# Approximate values from a learned model for possibly hypothetical materials (not simulated directly)

Crystal  Functional  Remark  Result
Zn0.25Cd0.75S0.5Se0.5/Al0.9375Ga0.0625As0.5Sb0.5 on InAs(110)  ML-HSE06 + spin-orbit coupling  this method failed a lab check  conduction band offset (Al0.9375Ga0.0625As0.5Sb0.5 relative to Zn0.25Cd0.75S0.5Se0.5) 1.05 eV
GaAsP (P content 31.25%)/In0.0625Al0.9375As0.9375P0.0625 heterojunction on GaAs(001)  ML-HSE06 + spin-orbit coupling  this method failed a lab check  conduction band offset (In0.0625Al0.9375As0.9375P0.0625 relative to GaAs0.6875P0.3125) -0.07 eV
InGaAs (In content 43.75%)/GaAs heterojunction on InP(001)  ML-HSE06 + spin-orbit coupling  this method failed a lab check  conduction band offset (GaAs relative to In0.4375Ga0.5625As) 0.21 eV
Hg0.0625Zn0.9375S0.1875Se0.8125/AlAsP (P content 62.5%) heterojunction on GaAs(001)  ML-HSE06 + spin-orbit coupling  this method failed a lab check  conduction band offset (AlAs0.375P0.625 relative to Hg0.0625Zn0.9375S0.1875Se0.8125) -0.03 eV